Estimated by a model fitted to DFT

We ran ML-r²SCAN+rVV10 on the CuGaSe2 (101) (I-42d)/AlSb (110) (F-43m) interface and found that its work of separation is 0.74 J/m².
When the Pt2Si3 (0001) (P6_3/mmc)/Si (111) (Fd-3m) interface is calculated with ML-r²SCAN+rVV10 (remark: this method failed a lab check: work of separation), the work of separation is 3.12 J/m².
When the CoSi2 (110) (Fm-3m)/YBO3 (100) (Cmcm) interface is calculated with ML-r²SCAN+rVV10 (remark: this method failed a lab check: work of separation), the work of separation is 1.4 J/m².
When the Rh (110) (Fm-3m)/LuNiSb (110) (F-43m) interface is calculated with ML-r²SCAN+rVV10 (remark: this method failed a lab check: work of separation), the work of separation is 3.44 J/m².